Properties predicted by machine learning (not calculations)

Formula, Method, Remark, Formation energy [eV atom⁻¹]
amorphous Co67Ba8Hf4Ge21 alloy, ML-r2SCAN, a learned potential made the glass, -0.01
a-Co66Cu12S18O4 (ρ = 2.613 g/cm³), ML-r2SCAN+rVV10, a learned potential made the glass, 0.07
amorphous Hf72La28 alloy (ρ = 2.551 g/cm³), ML-r2SCAN+rVV10, a learned potential made the glass, 0.32
a-Zr0.48Hf0.37Al0.15O1.624N0.201, ML-r2SCAN+rVV10, a learned potential made the glass, -3.38